Output of a DFT surrogate for real and hypothetical materials (not first-principles results)

[ML-r2SCAN] W3Ti on Al2O3 (remark: a learned potential made the glass; this method failed a lab check): WF_eff = 3.87 eV